Estimates for ideal, clean interfaces

- tetragonal NbP(103) on top of monoclinic NbSe3(10-1): surrogate r2SCAN+rVV10 work of separation 0.57 J/m²
- hcp Lu(10-11) on top of cubic Yb(111): surrogate r2SCAN+rVV10 work of separation 2 J/m²
- Sr(111) on ScN(001) (rock salt structure): surrogate r2SCAN+rVV10 (remark: this method failed its lab check) work of separation 0.68 J/m²
- rhombohedral LiPb(10-11) on top of monoclinic LuNbO4(110): surrogate r2SCAN+rVV10 (remark: this method failed a lab check: work of separation) work of separation 1.38 J/m²
- B2 YAg(110) on top of C15 YNi2(110): surrogate r2SCAN+rVV10 work of separation 3.06 J/m²
- cubic GaSb(110) on top of orthorhombic SiSe2(010): surrogate r2SCAN+rVV10 work of separation 0.19 J/m²
- CsCl-type TmTl(111) on top of rhombohedral Ba2PCl(0001): surrogate r2SCAN+rVV10 (remark: this method failed a lab check: work of separation) work of separation 0.93 J/m²
- I4/mmm In(001) on Pa-3 MgTe2(100): surrogate r2SCAN+rVV10 (remark: this method failed a lab check: work of separation) work of separation 0.55 J/m²
- monoclinic V2Se9(110) on top of tetragonal SnF4(001): surrogate r2SCAN+rVV10 work of separation 0.2 J/m²
- tetragonal Hf2Si(101) on top of hexagonal NiSb(10-10): surrogate r2SCAN+rVV10 work of separation 2.81 J/m²
- Fd-3m La2Hf2O7(110) on P-43m Cu3VS4(110): surrogate r2SCAN+rVV10 work of separation 0.79 J/m²
- orthorhombic RuB2(100) on top of cubic PtAl(110): surrogate r2SCAN+rVV10 work of separation 3.35 J/m²
- A15 Nb3Au(110) on top of tetragonal HgCdTe2(112) [zincblende (110)]: surrogate r2SCAN+rVV10 (remark: this method failed a lab check: work of separation) work of separation 2.34 J/m²
- cubic HoTl(111) on top of cubic BaO(100): surrogate r2SCAN+rVV10 (remark: this method failed a lab check: work of separation) work of separation 1.1 J/m²
- tetragonal V8N(110) on top of cubic CdSe(100): surrogate r2SCAN+rVV10 (remark: this method failed a lab check: work of separation) work of separation 2.71 J/m²
- tetragonal CoGa3(111) on top of cubic TbHg(111): surrogate r2SCAN+rVV10 work of separation 2.65 J/m²
- rock-salt LiH(100) on top of SnSe(111) (Cmcm): surrogate r2SCAN+rVV10 work of separation 0.39 J/m²
- orthorhombic Pt2Ge3(100) on top of trigonal TiTe2(0001): surrogate r2SCAN+rVV10 work of separation 1.06 J/m²
- hexagonal WC(10-11) on top of hexagonal V2AlC(0001): surrogate r2SCAN+rVV10 work of separation 5.15 J/m²
- tetragonal SrNb4O6(001) on top of 1:2 ordered perovskite Ba3MgNb2O9(01-11): surrogate r2SCAN+rVV10 (remark: this method failed a lab check: work of separation) work of separation 2.96 J/m²
- rhombohedral NaHoS2(10-11) on top of tetragonal Bi2O2Te(112): surrogate r2SCAN+rVV10 work of separation 0.6 J/m²
- hexagonal Nb2AlC(0001) on top of mullite-type Bi2Al4O9(100): surrogate r2SCAN+rVV10 (remark: this method failed a lab check: work of separation) work of separation 0.89 J/m²
- I4/mmm Ba2HfS4(110) on F-43m BN(110): surrogate r2SCAN+rVV10 work of separation 0.58 J/m²
- tetragonal YB4(100) on top of cubic BaSnO3(100): surrogate r2SCAN+rVV10 (remark: this method failed a lab check: work of separation) work of separation 3.27 J/m²
- tetragonal Y2BiO2(103) on top of cubic MgPd(110): surrogate r2SCAN+rVV10 work of separation 1.44 J/m²
- Y(0001)/TiSi2(111) (C54 type) interface: surrogate r2SCAN+rVV10 (remark: this method has passed no lab check, and failed one on pairs that react) work of separation 2.94 J/m²
- hexagonal Ta2AlC(0001) on top of γ′-Cu3Al(001): surrogate r2SCAN+rVV10 work of separation 4.42 J/m²
- rhombohedral Bi2GeTe4(0001) on top of cubic BeSe(111)A: surrogate r2SCAN+rVV10 work of separation 0.3 J/m²
- cubic BaSnO3(100) on top of monoclinic NdS2(010): surrogate r2SCAN+rVV10 work of separation 1.24 J/m²
- Fm-3m ScSe(100) on P-3m1 SnS2(0001): surrogate r2SCAN+rVV10 (remark: this method failed a lab check: work of separation) work of separation 1.38 J/m²
- Fm-3m NiO(100) on I41/amd BaCu2O2(001): surrogate r2SCAN+rVV10 work of separation 1.1 J/m²
- Fe(110)/B-type pentoxide-structured Ta2O5(110) interface: surrogate r2SCAN+rVV10 (remark: this method failed a lab check: a work of adhesion's change between two substrates) work of separation 1.39 J/m²